a-In0.61Ge0.27Si0.12O1.695 by ML-r²SCAN with HSE06's shift (remark: a learned potential made the glass; this method failed a lab check) -> predicted optical band gap (Tauc) 2.82 eV